Estimated by a model fitted to DFT

At the ML-estimated r2SCAN+rVV10 level, Ir2P(110) (Fm-3m) grown on Sr3Sn2O7(100) (Cmcm) (remark: this method failed a lab check: work of separation) shows a work of separation of 0.9 J/m².
At the ML-estimated r2SCAN+rVV10 level, I4/mcm Ta5Si3(211) on Im-3m Fe(110) shows a work of separation of 4.2 J/m².
According to ML-estimated r2SCAN+rVV10, Ru7B3(10-10) (P63mc) grown on Re(10-10) (P63/mmc) has a work of separation of 5.3 J/m².
At the ML-estimated r2SCAN+rVV10 level, TlSbTe2(0001) (R-3m) grown on WSe2(0001) (P63/mmc) shows a work of separation of 0.2 J/m².
According to ML-estimated r2SCAN+rVV10, W(110) (Im-3m) grown on YRh2(111) (Fd-3m) has a work of separation of 4.1 J/m².
According to ML-estimated r2SCAN+rVV10, Co2FeSi(110) (Fm-3m) grown on Al(110) (Fm-3m) has a work of separation of 3.4 J/m².
According to ML-estimated r2SCAN+rVV10, I-43m Pd16S7(110) on Fm-3m Au(111) has a work of separation of 2.3 J/m².
At the ML-estimated r2SCAN+rVV10 level, a film of Cd(0001) on corundum-structured In2O3(11−20) (remark: this method failed a lab check: a work of adhesion's change between two substrates) shows a work of separation of 0.9 J/m².
At the ML-estimated r2SCAN+rVV10 level, LaRu2(111) (Fd-3m) grown on Mg(10-10) (P63/mmc) shows a work of separation of 1.9 J/m².
At the ML-estimated r2SCAN+rVV10 level, P63/mmc TaS2(0001) on P-3m1 SiTe2(0001) shows a work of separation of 0.3 J/m².
At the ML-estimated r2SCAN+rVV10 level, Pt(110) (Fm-3m) grown on YSi2(10-11) (P6/mmm) shows a work of separation of 4.5 J/m².
According to ML-estimated r2SCAN+rVV10, PdGa(111) (P213) grown on Pb(100) (Fm-3m) has a work of separation of 1.9 J/m².